NdNb2CoPO6 (P-3, No. 147) by ML-r2SCAN (remark: 4f levels left out) => band gap pressure coefficient -12 meV/GPa
BaV3Ge2 (P6/mmm, No. 191) by ML-r2SCAN => R at λ = 633 nm 47 %